non-crystalline Se0.72Te0.28 was studied in ML-r2SCAN+D3 (remark: a learned potential made the glass), where its energy of formation equals 0.1 eV per atom.

Within ML-r²SCAN, non-crystalline strontium aluminum oxynitride (Al/(Sr+Al) = 0.45, N/(N+O) = 0.17) (remark: a learned potential made the glass) is found to have an energy of formation of -2.7 eV per atom.

non-crystalline Sr0.45Si0.34Y0.21O1.45 was studied in ML-r²SCAN (remark: a learned potential made the glass), where its energy of formation equals -3.3 eV per atom.

Within ML-r2SCAN+D3, a-Ga0.92As0.08 (remark: a learned potential made the glass) is found to have an energy of formation of -0.6 eV per atom.

Within ML-r2SCAN+D3, amorphous As32Ge6Si8S47Se7 (remark: a learned potential made the glass) is found to have an energy of formation of -0.2 eV per atom.

amorphous As24Ge17Si10Te49 was studied in ML-r2SCAN+D3 (remark: a learned potential made the glass), where its energy of formation equals 0.1 eV per atom.

non-crystalline silicon aluminum yttrium oxynitride (Al/(Si+Al+Y) = 0.06, Y/(Si+Al+Y) = 0.06, N/(N+O) = 0.14) was studied in ML-r²SCAN (remark: a learned potential made the glass), where its energy of formation equals -2.7 eV per atom.

Within ML-r²SCAN, non-crystalline germanium aluminum yttrium oxynitride (Al/(Ge+Al+Y) = 0.08, Y/(Ge+Al+Y) = 0.06, N/(N+O) = 0.14) (remark: a learned potential made the glass) is found to have an energy of formation of -2.0 eV per atom.

Within ML-r2SCAN+D3, amorphous Sb11As11Se69Te9 (remark: a learned potential made the glass) is found to have an energy of formation of 0.0 eV per atom.

Within ML-r2SCAN+D3, non-crystalline S0.36As0.28Se0.19Ga0.17 (remark: a learned potential made the glass) is found to have an energy of formation of -0.3 eV per atom.

amorphous Ge30Sb22Si14Te29Se5 was studied in ML-r2SCAN+D3 (remark: a learned potential made the glass), where its energy of formation equals 0.1 eV per atom.

Within ML-r2SCAN+D3, non-crystalline Te-Si-As (10 at.% Si and 10 at.% As, balance Te) (remark: a learned potential made the glass) is found to have an energy of formation of 0.1 eV per atom.

amorphous Si54Y33Mg13 oxide was studied in ML-r²SCAN (remark: a learned potential made the glass), where its energy of formation equals -3.2 eV per atom.

non-crystalline Ge0.62Al0.23Ta0.15O1.96 was studied in ML-r²SCAN (remark: a learned potential made the glass), where its energy of formation equals -2.5 eV per atom.

Within ML-r2SCAN+D3, non-crystalline As0.48S0.45Se0.07 (remark: a learned potential made the glass) is found to have an energy of formation of 0.0 eV per atom.

amorphous Si27S73 was studied in ML-r2SCAN+D3 (remark: a learned potential made the glass), where its energy of formation equals -0.5 eV per atom.

Within ML-r²SCAN, non-crystalline aluminum tantalum lanthanum oxynitride (Ta/(Al+Ta+La) = 0.37, La/(Al+Ta+La) = 0.22, N/(N+O) = 0.19) (remark: a learned potential made the glass) is found to have an energy of formation of -2.8 eV per atom.

Within ML-r2SCAN+D3, non-crystalline S0.6Se0.22As0.11Ge0.07 (remark: a learned potential made the glass) is found to have an energy of formation of 0.0 eV per atom.

amorphous Ge31Sb17Se47Te5 was studied in ML-r2SCAN+D3 (remark: a learned potential made the glass), where its energy of formation equals -0.1 eV per atom.

Within ML-r2SCAN+D3, non-crystalline S0.68Ga0.2Sb0.12 (remark: a learned potential made the glass) is found to have an energy of formation of -0.4 eV per atom.

Within ML-r2SCAN+D3, non-crystalline Se0.46As0.3Ga0.24 (remark: a learned potential made the glass) is found to have an energy of formation of -0.3 eV per atom.

non-crystalline S0.6Sb0.25Ge0.15 was studied in ML-r2SCAN+D3 (remark: a learned potential made the glass), where its energy of formation equals -0.2 eV per atom.

Within ML-r²SCAN, amorphous Ge96Ta4 oxide (remark: a learned potential made the glass) is found to have an energy of formation of -2.1 eV per atom.

Within ML-r2SCAN+D3, amorphous Ge28Sb7Si8Se35S22 (remark: a learned potential made the glass) is found to have an energy of formation of -0.2 eV per atom.